Learned estimates of DFT results for known or invented materials (not calculations):

Within ML-r2SCAN+rVV10, the Pb(001)–V-ended V3Si(001) interface (remark: this method failed a lab check) is found to have an interfacial cleavage energy of 2.01 J m-2.
Within ML-r2SCAN+rVV10, Os(0001) on B-ended AlB2(0001) (aluminium diboride structure) (remark: this method failed a lab check) is found to have an interfacial cleavage energy of 4.45 J m-2.
Within ML-r2SCAN+rVV10, Fe(110) on PdSi(111) (MnP structure) (remark: this method failed a lab check) is found to have an interfacial cleavage energy of 3.66 J m-2.
the Sn(100)–WSi-ended W5Si3(110) interface was studied in ML-r2SCAN+rVV10 (remark: this method failed a lab check), where its interfacial cleavage energy equals 2.61 J m-2.
Ca(111) on YVO4(100) (zircon structure) was studied in ML-r2SCAN+rVV10 (remark: this method failed a lab check), where its interfacial cleavage energy equals 1.49 J m-2.
the Ga(010)–Y2Si2O7(110) interface was studied in ML-r2SCAN+rVV10 (remark: this method failed a lab check), where its interfacial cleavage energy equals 0.73 J m-2.
the K(110)–HfSi(210) interface was studied in ML-r2SCAN+rVV10 (remark: this method failed a lab check), where its interfacial cleavage energy equals 0.87 J m-2.
Within ML-r2SCAN+rVV10, TiAl(101) on MoN(0001) (δ-MoN structure) (remark: this method failed a lab check) is found to have an interfacial cleavage energy of 4.80 J m-2.
the Sn(100)–KCl(110) interface was studied in ML-r2SCAN+rVV10 (remark: this method failed a lab check), where its interfacial cleavage energy equals 0.26 J m-2.
the Ag(001)–Pt2Si(101) interface was studied in ML-r2SCAN+rVV10 (remark: this method failed a lab check), where its interfacial cleavage energy equals 2.27 J m-2.
the Os(0001)–Ta-ended TaB2(0001) interface was studied in ML-r2SCAN+rVV10 (remark: this method failed a lab check), where its interfacial cleavage energy equals 6.41 J m-2.
Within ML-r2SCAN+rVV10, the Pt(111)–WO2(111) interface (remark: this method failed a lab check) is found to have an interfacial cleavage energy of 2.13 J m-2.